TaMn2Pt8 (space group C2/m) by ML-r²SCAN -> predicted band gap 0.0 eV